Estimates for ideal, clean interfaces

estimated r2SCAN+rVV10 predicts that R3̄m Ba₃Nb₂O₈(011̄2)/Fm3̄m ZrO₂(110) has a work of separation of 1.1 J/m².
estimated r2SCAN+rVV10 gives I4/mcm Fe₂B(001)/R3̄m PtTe(0001) a work of separation of 1.9 J/m².